Machine-learning estimates, not calculations

[ML-estimated r2SCAN+rVV10] F-43m ZnSe(110) on Pnma Sr3SiO(001): ideal work of separation (W_sep) = 1.22 J m⁻²